Estimates, from a fitted model

Columns: ML-estimated Young's modulus E [GPa]; ML-estimated thermal conductivity [W/(m K)]; ML-estimated Debye temperature [kelvin]
SnTi2Si | 164 16.2 420
PtNiCr (Fm-3m) | 269 26.6 370
Ca2P6O11 (P1) | 53 3.74 380
ZrSeO4 | 84 2.97 340
Fe12Ba2As7 | 111 2.21 300
Zn10.03Co2.64Pt0.2 | 149 20.4 350
FV2 | 145 14.9 440
MnZn12 (I4/mmm) | 106 36.4 310
CoB2 | 343 40.4 800
Ti0.91V0.09N | 446 31.8 850
Pt4Sr3Li3P4 | 100 14.9 260
La0.11Ho2.89NbO7 | 196 0.93 440
Cu6Hf5 | 145 19.6 280
In4BaSe7 | 42.7 0.56 190
AlMn2O2 | 173 6.3 520
TeAl4 (P4/mbm) | 68 27.6 310
BaWF6 | 57 1.67 260
TaYb3Se7 | 69 0.72 200
W6Si5 | 364 13.9 470
Mg0.6S0.4Ni21B20 | 281 30.6 620
NaS3 | 22.6 1.61 240
Nb4TiCP4 (Fm-3m) | 292 16.5 530
Ru5Ta4Hf | 222 17.0 300
NiCo4Tb | 149 19.3 340